Throughout this document, values are a machine-learned model's estimates of what the named functional would produce, not calculations or measurements. Some random noise has been added.

The estimated HSE06 result for the binding energy (cost of moving the two defects far apart, all species neutral) of the nearest-neighbour configuration of Al at a site normally held by Si and one N atom in an interstitial position in Si is 1.53 eV.
The value we adopt for the estimated HSE06 binding energy (energy released when two neutral defects form a neutral pair) of the first-neighbour pair formed by Mo on the Cd sublattice and Be substituting for Cd in zinc-blende CdTe is 0.2 eV.
Modelling one Hf atom in an interstitial position located at the Si(111)/Pt2Si boundary (remark: an idealized interface) with estimated r2SCAN, one finds that the bulk-to-interface segregation energy is about -3.2 eV.
As for one W atom in an interstitial position at the interface that Ge(110) forms with TiSi2 (remark: an idealized interface), the interfacial segregation energy with estimated r2SCAN comes out at -3.0 eV.
The estimated r2SCAN data give the best-site segregation energy for the Ti interstitial at the interface between TaCr2 and Si(111) (remark: an idealized interface) as about -2.4 eV.
For the C_Al substitutional defect in the first coordination shell of the Ca-on-Al substitution in AlN (remark: all defects neutral), the defect-pair binding energy expected from estimated HSE06 is about 4.4 eV.
Note on an extra H atom between lattice sites adjacent to Cd on a host lattice site in germanium: neutral binding energy (referenced to the two isolated neutral defects, positive if pairing is favoured) with estimated HSE06 is about 1.8 eV.
The entry for an extra Au atom between lattice sites at the buried interface of amorphous In0.9P0.1O1.6-covered Si(001) (remark: an idealized interface; a learned potential made the glass) records the estimated r2SCAN segregation energy (energy change on moving the dopant from inside the semiconductor to its most stable interface site) as -2.0 eV.
Our estimated HSE06 estimate of the neutral binding energy (referenced to the two isolated neutral defects, positive if pairing is favoured) for an extra O atom between lattice sites next to the Pt interstitial in In2O3 is 1.9 eV.
